{"formula": "RbLi6OsO6", "sg": "R-3m", "xc": "ML-r2SCAN+U", "estimated band gap [eV]": 1.79}
{"formula": "Mn2Zn11O13", "sg": "Immm", "xc": "ML-r2SCAN+U", "estimated band gap [eV]": 0.33}
{"formula": "Cd2PbRb2Te4", "sg": "C2/m", "xc": "ML-r2SCAN+rVV10", "estimated band gap [eV]": 1.55}
{"formula": "ScAu4In", "sg": "Cmmm", "xc": "ML-r2SCAN meta-GGA", "estimated band gap [eV]": 0.00}